Estimated by a model fitted to DFT

| formula | space group | case | theory | migration barrier [eV] |
|---|---|---|---|---|
| zirconia | #14 | platinum diffusing interstitially, monoclinic, q = +1 | ML-predicted r²SCAN | 2.83 |